Estimates, from a fitted model

# ML-estimated effective electron mass [m₀]; ML-estimated heat conductivity [W/(cm K)]; ML-estimated incompressibility [GPa]; ML-estimated energy gap [electronvolts]
Pb₀.₇₉Ba₀.₂₁Se is 0.12 0.0079 46 0.74
CsCd₄Sb₃ is 0.18 0.0070 23 0.43
Mg₁.₄₅In₁.₁Ti₀.₃₁₅Zr₀.₁₃₅O₄ is 0.57 0.0346 160 4.0
Ba₂Ca₂Mg₆Sn₅ is 0.39 0.0168 38 0.28
Cd₁.₁₆Zn₀.₂₉Fe₁.₁Sn₀.₄₅Se₄ is 1.6 0.0152 40 1.0
FeH6BrO4 is 10 0.0304 28 2.7
InP₀.₂₃Sb₀.₇₇ is 0.023 0.0446 52 0.26
Cd₁.₄₅In₁.₀₆₇P₀.₀₃₃Sn₀.₄₅O₄ is 0.21 0.0349 160 3.0
Cs₂SnPdSe₅ is 0.75 0.0062 15 1.4
F4̄3m Zn₀.₉Cd₀.₁Se is 0.14 0.054 62 2.5
Tl₀.₉₆Ag₀.₀₄Se is 0.30 0.00408 27 0.8
Fd3̄m Sr₁.₄₅ScIn₀.₁Mo₀.₄₅O₄ is 1.9 0.0297 150 2.1
ScZn2GaO5 is 0.37 0.109 160 4.0
Y2TeS2 is 0.53 0.0272 54 2.4
YTeCl is 0.75 0.0251 29 2.1
RbCdP is 0.11 0.0279 32 1.0
Cs₂ZnI₄ is 0.42 0.00478 9 4.4
Fd-3m Sr1.1385Ca0.0115In1.7Sn0.15O4 is 0.32 0.0254 140 3.7
Pnma Sb1.98Ni0.02S3 is 0.49 0.0119 28 1.7
ScBr3 is 3.9 0.0170 15 4.0
Mg1.8Cd0.2Si is 0.39 0.0390 55 0.75
Ga4GeTe4 is 0.31 0.0171 35 1.4
GdAg₉Te₆ is 0.21 0.00305 52 0.54
CuNa₂Si₂Se₆ is 0.77 0.0079 28 2.2
Y2OCl3 is 1.8 0.0247 48 2.2
InGaSe₃ is 0.16 0.0105 36 2.1
SbI₅ is 0.78 0.00486 9 1.5
GaBP₂ is 0.34 0.56 120 2.1
ZrBr₂.₆₃₅Cl₀.₄₆₅ is 1.4 0.0117 15 1.1
Ba3Al2Se6 is 1.2 0.0080 34 3.0
Cd₁.₄₅Y₁.₁Sn₀.₁₈Zr₀.₂₇O₄ is 0.40 0.0163 140 3.9